Approximate values from a learned model for materials that may not exist.

- yttrium orthovanadate (YVO4) (space group #88), Mo substituting for vanadium (Mo(V)): ML-HSE (remark: further charges may be stable) transition level ε(+/0) measured from the VBM 3.46 eV